A fitted model's guesses for known or invented materials (not calculations):

ML-r2SCAN+rVV10 run on amorphous Nb65Mo26Si9 oxide (remark: a learned potential made the glass) finished: Young's modulus = 54 GPa
ML-r2SCAN+rVV10 run on glassy Zr–Zn–As–P (35 at.% Zr, 32 at.% Zn, 28 at.% As and 5 at.% P) (remark: a learned potential made the glass) finished: Young's modulus = 94 GPa
ML-r2SCAN+rVV10 run on ZrLaOx glass (Zr:La = 63:37) (remark: a learned potential made the glass) finished: Young's modulus = 111 GPa
ML-r2SCAN run on glassy Zr–Y–Al (47 at.% Zr, 36 at.% Y and 17 at.% Al) (remark: a learned potential made the glass; the modulus is about 15% above a fully relaxed glass's) finished: Young's modulus = 59 GPa
ML-r2SCAN+rVV10 run on AlBNaSrOx glass (Al:B:Na:Sr = 58:29:8:5) (remark: a learned potential made the glass) finished: Young's modulus = 90 GPa
ML-r2SCAN+rVV10 run on Si–As–Sb–Se glass (22 at.% Si, 26 at.% As, 5 at.% Sb and 47 at.% Se) (remark: a learned potential made the glass) finished: Young's modulus = 16.8 GPa
ML-r2SCAN+rVV10 run on amorphous P34Se66 (remark: a learned potential made the glass) finished: Young's modulus = 14.4 GPa
ML-r2SCAN+rVV10 run on amorphous Zr78Fe22 oxynitride with 33% N (remark: a learned potential made the glass) finished: Young's modulus = 141 GPa